{"formula": "monoclinic GeN3F", "sg": "P21/m, #11", "xc": "ML-r2SCANh", "electronic permittivity": 2.77}
{"formula": "triclinic VRhS4", "sg": "P1, #1", "xc": "ML-r2SCAN", "electronic permittivity by r2SCAN": 16.0}
{"formula": "orthorhombic Cd2Sb2TeH2S5", "sg": "Pna21, #33", "xc": "ML-r2SCAN", "electronic permittivity": 6.71}
{"formula": "rhombohedral Rh5FeCO11", "sg": "R3, #146", "xc": "ML-HSE06", "electronic permittivity": 8.9}